Estimated by a model fitted to DFT

With estimated HSE06, we obtain for the Cr_i defect next to one F atom in place of a host N atom in wurtzite GaN in P63mc (remark: shallow levels aren't counted) a position of the +1/0 level above the VBM of 2.63 eV.
With ML-HSE06, we obtain for the Fe_i defect in the first coordination shell of H at an interstitial site in α-Al2O3 (remark: shallow levels aren't counted) a +2/+1 ionization level above the VBM of 3.74 eV.
With ML-HSE06, we obtain for the nearest-neighbour pair of Be occupying one Zr site and P substituting for O in monoclinic ZrO2 (remark: shallow levels aren't counted) a +1/-3 charge-state transition energy above the VBM of 3.35 eV.
Calculations on C on In's site next to W on In's site in bixbyite In2O3 in Ia-3 with ML-estimated HSE06 (remark: shallow levels aren't counted) yield a transition level above valence band (+3/+2) of 2.38 eV.
With ML-predicted HSE06, we obtain for the K-on-Hf substitution in the first coordination shell of the H_i defect in monoclinic HfO2 (remark: shallow levels aren't counted) a transition level above valence band (0/-2) of 1.58 eV.
With ML-estimated HSE06, we obtain for Ti on the W site beside Mg on the W site in bulk 2H-WS2 (remark: shallow levels aren't counted) a transition level above valence band (-2/-3) of 1.29 eV.
With ML-HSE06, we obtain for a vacancy left by a missing O atom in the first coordination shell of Si substituting for O in α-quartz SiO2 (remark: shallow levels aren't counted) a transition level above valence band (-1/-2) of 5.87 eV.
With surrogate HSE06, we obtain for Sc on Sn's site next to interstitial K in rutile SnO2 in P42/mnm (remark: shallow levels aren't counted) a thermodynamic charge transition level (+1/0) from the valence band of 0.47 eV.
With surrogate HSE06, we obtain for the As_Ge-N_i complex in diamond-cubic Ge (remark: shallow levels aren't counted) a ε(+1/0) referenced to the valence band edge of 0.07 eV.
Calculations on the F_S-P_S complex in cubic ZnS with ML-HSE06 (remark: shallow levels aren't counted) yield a thermodynamic 0/-2 level above the valence band of 3.1 eV.
Calculations on Sn on Zn's site next to interstitial C in ZnTe in F-43m with estimated HSE06 (remark: shallow levels aren't counted) yield an energy of the +2/+1 transition above the valence band top of 0.63 eV.
With estimated HSE06, we obtain for a chlorine interstitial beside magnesium at a titanium site in anatase TiO2 (remark: shallow levels aren't counted) a E(-1/-2) − E_VBM of 2.95 eV.
Calculations on a C interstitial paired with interstitial N in β-Ga2O3 in C2/m with ML-estimated HSE06 (remark: shallow levels aren't counted) yield a location of ε(+3/+1) above the valence band edge of 1.23 eV.
Calculations on a Li_Ga substitution next to Sc substituting for In in CuAu-I ordered InGaAs2 in P-4m2 (an ordered alloy) with ML-HSE06 (remark: shallow levels aren't counted) yield a transition level above valence band (0/-1) of 0.07 eV.
Calculations on K replacing a C atom next to Mg on the C site in diamond with ML-HSE06 (remark: shallow levels aren't counted) yield a position of the 0/-1 level above the VBM of 1.91 eV.
Calculations on a nickel atom at an interstitial site beside an Au_Si substitution in diamond cubic Si in Fd-3m with ML-estimated HSE06 (remark: shallow levels aren't counted) yield a transition level above valence band (0/-1) of 0.61 eV.